Estimated by a model fitted to DFT

Within estimated HSE06 hybrid DFT, the complex formed by substitutional vanadium on the Si site and Cl at an interstitial site in 4H-carborundum is found to have a binding energy (positive if they attract) (vanadium_Si(0) + Cl_i(+1) → vanadium_Si–Cl_i(+1)) of 1.09 eV.